Output of a DFT surrogate for possibly hypothetical materials (not first-principles results):

When Be4SnAs11 [C2/m] is calculated with ML-r2SCAN (remark: without LO-TO splitting), the highest zone-center phonon frequency is 552 cm-1.

We ran ML-r2SCAN+rVV10 on Lu15Al2B3C10 [Fm-3m] and found that its predicted band gap is 0.00 eV.

We ran ML-r2SCAN on a learned potential's paths on Mn hopping between interstitial positions in EuMn2P2 [I4/mmm] (path: the easiest) and found that its migration barrier is 0.79 eV.

We ran ML-RPBE on the Hf5Ga6Sn4(1 1 1) surface [Amm2] and found that its adsorption energy of N by RPBE is -1.31 eV.

When Ba2Ni2CuN2 [P21/c] is calculated with ML-r2SCAN, the formation energy is -0.44 eV/atom.

When amorphous Al63Ge37 oxide is calculated with ML-r2SCAN+rVV10 (remark: a learned potential made the glass), the Young's modulus is 124 GPa.

When ThIr2 [P63/m] is calculated with ML-r2SCAN, the predicted band gap is 0.00 eV.

When amorphous TiO2-SiO2-HfO2-La2O3 (molar ratio 34.9:30.7:28.6:5.8) is calculated with ML-r2SCAN+rVV10 (remark: a learned potential made the glass), the formation energy is -3.37 eV/atom.

When CaSe (100) (Fm-3m) covered by BeS (100) (F-43m) is calculated with ML-r2SCAN+rVV10 with HSE06 band edges, the valence offset (film less substrate) is -0.38 eV.

We ran ML-r2SCAN+rVV10 on the MoBe4(10-14) surface [R-3m] and found that its surface energy is 3.14 J/m2.

When Ru(0001) on TiO2-ended BaTiO3(001) (cubic perovskite structure) is calculated with ML-r2SCAN+rVV10 with HSE06 band edges, the electron barrier is 0.16 eV.

When the (010) surface of Zn3PtAg2Sn3 [Pnma] is calculated with ML-r2SCAN, the surface energy is 0.70 J/m2.